crystal; symmetry; method; remark; predicted bandgap [eV]
BaCuFeO3; Cmce, #64; ML-HSE06; -; 2.90
Fr3CsCaFe4Cl16; R-3m, #166; ML-HSE06; -; 0.15
lead sesquioxide (Pb2O3); P21/c, #14; ML-DD-RSH-CAM with spin-orbit coupling; -; 2.47
Rb2AlAsS; C2/m, #12; ML-HSE06+D3; -; 2.22
Ba3SrCa2Ce3Br24; C2/c, #15; ML-HSE06; -; 2.10
C12H10Mn2O11S2; C2/c, #15; ML-HSE06; -; 3.50
Cs2RbInH6; Fm-3m, #225; ML-HSE06; -; 2.88
BaLa4Si4O15; P-3c1, #165; ML-G0W0 with spin-orbit coupling; -; 7.56
Tm5Mg2S8; I4/mmm, #139; ML-HSE06; 4f levels left out; 0.00
Na4SrGe2Se6; C2; ML-HSE06; -; 2.93
Na2CaBeN2; Cmce, #64; an ML model of an optimally tuned hybrid with spin-orbit coupling; -; 2.88
potassium tetratungstate (K2W4O13); P42/nmc, #137; ML-HSE06; -; 2.79
Cs2Sr2Se3; R-3m, #166; ML-HSE06; -; 2.91
Li2Fe2SiS6; P1, #1; ML-DD-r2SCANH with spin-orbit coupling; -; 2.57
Sr4Lu6P8I3N6; C2/c; ML-HSE06; -; 0.00
Y2PH3; I-42d, #122; ML-HSE06; -; 1.04
Ba2TiMoO6; I4/mmm, #139; ML-GW (G0W0 from r2SCAN); -; 0.63
Ba2PoTe; C2/m; ML-HSE06; -; 2.20
K3NbF8; P63mc; ML-HSE06; -; 5.02
AlInWO6; P2/c, #13; ML-HSE06; -; 4.25
SiRh6O11; P-4n2, #118; ML-HSE06; -; 2.04
C12H23N2P; Cmc21, #36; ML-HSE06; -; 4.86
CsYS2; P63/mmc, #194; ML-HSE06; -; 3.13
hafnium oxynitrate (HfO(NO3)2); P-1, #2; ML-HSE06; -; 4.94
LiTh3S6; Cmc21, #36; ML-HSE06; -; 0.83
SrNiGePdO5; C2, #5; ML-HSE06; -; 2.73
C14H12IN3O6; P-1; ML-HSE06; -; 2.99
CuPtTeO6; P42nm; ML-HSE06; -; 2.16
Cs3Hg2SnCl9; P-3m1, #164; ML-HSE06+D3; -; 0.50
Ga4SnSb2Te; I-42m, #121; ML-HSE06 with spin-orbit coupling; -; 0.58
Cs2FeSrF6; I4/mmm; ML-HSE06; -; 4.05
NaCaLaSb4Se9; C2, #5; ML-HSE06; -; 1.27